Surrogate-model predictions

Br_Au bound to a nearest-neighbour Au vacancy in Au (fcc) was studied in surrogate r2SCAN, where its activation energy for migration equals 0.53 eV.
The +1 state of interstitial N in SrTiO3 (tetragonal) was studied in surrogate HSE06, where its migration barrier equals 1.35 eV.
Cd occupying one Ga site immediately neighbouring Si at a site normally held by N in wurtzite GaN (P63mc) was studied in surrogate HSE06, where its binding energy of the pair in charge state -1 equals 0.41 eV.
Na in place of one Zr atom next to Y substituting for Zr in HfZrO4 (Pc) (an ordered alloy) was studied in ML-estimated HSE06 (remark: shallow levels aren't counted), where its thermodynamic 0/-1 level above the valence band equals 0.96 eV.
Interstitially diffusing Mn carrying total charge 0 in bixbyite Y2O3 was studied in ML-estimated r2SCAN, where its migration barrier equals 0.7 eV.
Within estimated HSE06, interstitial Co adjacent to a single O atom replacing S in bulk 2H-WS2 is found to have a binding energy with pair and constituents neutral of 0.11 eV.
Within ML-estimated HSE06, Sn on Al's site next to Zn on Al's site in wurtzite AlN (P63mc) (remark: shallow levels aren't counted) is found to have a location of ε(+1/0) above the valence band edge of 0.41 eV.
A nearest-neighbor pair of an extra, interstitial B atom and Se in place of one N atom in zinc-blende BN was studied in surrogate HSE06 (remark: shallow levels aren't counted), where its energy of the 0/-1 transition above the valence band top equals 4.58 eV.
The B_Hf-Zr_Hf complex in hafnon (HfSiO4) was studied in ML-estimated HSE06 (remark: shallow levels aren't counted), where its location of ε(+2/+1) above the valence band edge equals 0.16 eV.
Within surrogate HSE06, the +1 state of interstitially diffusing W in Si (diamond-cubic) is found to have a migration barrier of 2.17 eV.
Within surrogate HSE06, a complex of a single Sc atom replacing Al and Sc substituting for Al at nearest-neighbour separation in rhombohedral LaAlO3 is found to have a fixed-charge binding energy for Sc_Al(+1) + Sc_Al(+1) → Sc_Al–Sc_Al(+2) of 0.19 eV.
Within ML-estimated HSE06, the C_Al-Cr_i pair in alpha-Al2O3 (remark: shallow levels aren't counted) is found to have a thermodynamic -2/-3 level above the valence band of 6.44 eV.
Within ML-estimated HSE06, the Ti_Zr-W_Zr pair in monoclinic ZrO2 is found to have a fixed-charge binding energy (q = -1) of 0.07 eV.
A Mn interstitial beside Na at a Zn site in wurtzite ZnO was studied in ML-HSE06 (remark: shallow levels aren't counted), where its position of the +2/+1 level above the VBM equals 1.21 eV.
Within estimated HSE06, substitutional titanium on the gallium sublattice beside sodium on the gallium site in zinc-blende GaAs is found to have a defect-pair binding energy for Na_Ga(-2) + Ti_Ga(+1) → Na_Ga–Ti_Ga(-1) of 0.74 eV.
Within ML-HSE06, the nearest-neighbour configuration of the Si_In substitutional defect and interstitial F in zinc-blende InP (F-43m) is found to have a binding energy of the 0 complex of 0.5 eV.